Crystal  Method  Remark  Electron barrier from the first layer into the second [eV]
β-Al1.5In0.5O3/β-Ga2O3 on β-In0.25Ga1.75O3(010)  an ML model of a dielectric-dependent hybrid+SOC  this method failed a lab check  -0.85
SrSn0.75Ge0.25O3/LaAl0.5Ga0.5O3 on BaZr0.25Ti0.75O3(001)  an ML model of a dielectric-dependent hybrid+SOC  this method failed a lab check  2.09
β-(AlₓGa₁₋ₓ)₂O₃ (x = 0.625)/β-Al₁.₂₅In₀.₅Ga₀.₂₅O₃ heterojunction on β-Al₀.₂₅In₀.₂₅Ga₁.₅O₃(001)  an ML model of a dielectric-dependent hybrid+SOC  this method failed a lab check  -0.55
PbHfO₃/SrHfO₃ heterojunction on Ba₀.₅Pb₀.₅ZrO₃(001)  an ML model of a dielectric-dependent hybrid+SOC  this method failed a lab check  1.80